1. F$_6$Li$_2$Pu (P$\bar{3}$1m): ML-r2SCAN+U and HSE06 static dielectric constant 8.2
2. CsF$_2$O$_2$P (Pnma): ML-r2SCAN static dielectric constant 4.63
3. Cd$_{16}$O$_3$S$_{13}$ (P$\bar{4}$m2): ML-r2SCAN static dielectric constant 10.1
4. BKS$_2$ (R$\bar{3}$c): ML-r2SCAN static dielectric constant 6.47